Properties predicted by machine learning (not calculations):

[ML-r²SCAN] Ru in Al at 450 K: Gibbs energy of GB segregation = -0.48 eV